Estimated by a model fitted to DFT

According to surrogate r2SCAN+rVV10, an Ir(110) [Fm-3m]/NbGe2(10-11) [P6_222] junction has a work of separation of 4.6 J/m².
According to surrogate r2SCAN+rVV10, the lithium niobate-type LiNbO3(11−20)–V(110) interface (remark: this method failed a lab check: a work of adhesion's change between two substrates) has a work of separation of 3 J/m².
According to surrogate r2SCAN+rVV10, a TaC(100) [Fm-3m]/TbPO4(110) [I4_1/amd] junction (remark: this method failed a lab check: work of separation) has a work of separation of 0.9 J/m².
At the surrogate r2SCAN+rVV10 level, an YGe3(010) [Cmcm]/Co(110) [Fm-3m] junction shows a work of separation of 3.8 J/m².
According to surrogate r2SCAN+rVV10, a Cu2MgSiSe4(110) [Pmn2_1]/ScAlCO(01-12) [R-3m] junction has a work of separation of 0.9 J/m².
At the surrogate r2SCAN+rVV10 level, Cu(111) on MgCO3(10−14) (calcite structure) (remark: this method failed a lab check: a work of adhesion's change between two substrates) shows a work of separation of 0.5 J/m².
At the surrogate r2SCAN+rVV10 level, a TaNi3(001) [Pmmn]/WC(11-20) [P-6m2] junction shows a work of separation of 4.7 J/m².
At the surrogate r2SCAN+rVV10 level, P63/mmc Hf(10-10) on 6H SiC(10-10) (remark: this method failed a lab check: work of separation) shows a work of separation of 5.3 J/m².
At the surrogate r2SCAN+rVV10 level, a TiW(110) [Fd-3m] [bcc (110)]/TaB2(10-12) [P6/mmm] junction shows a work of separation of 4.6 J/m².
At the surrogate r2SCAN+rVV10 level, an Ag3Sn(001) [Pmmn]/Cr3C2(101) [Pnma] junction shows a work of separation of 2.6 J/m².
According to surrogate r2SCAN+rVV10, a PtSe2(0001) [P-3m1]/TaRu(111) [P4/mmm] junction has a work of separation of 2 J/m².
According to surrogate r2SCAN+rVV10, a NaI(110) [Fm-3m]/BaSb2O6(10-11) [P-31m] junction has a work of separation of 0.5 J/m².
According to surrogate r2SCAN+rVV10, a MoP(10-10) [P-6m2]/SnO2(100) [P4_2/mnm] junction (remark: this method failed a lab check: work of separation) has a work of separation of 1.1 J/m².
At the surrogate r2SCAN+rVV10 level, a TaNi2(112) [I4/mmm]/Ti(10-10) [P6_3/mmc] junction shows a work of separation of 4.9 J/m².
According to surrogate r2SCAN+rVV10, an IrO2(100) [P4_2/mnm]/ZrB2(0001) [P6/mmm] junction has a work of separation of 6.1 J/m².
According to surrogate r2SCAN+rVV10, Re(0001) on Ca-ended CaSnO3(010) (orthorhombic perovskite structure) (remark: this method failed a lab check: a work of adhesion's change between two substrates) has a work of separation of 1.3 J/m².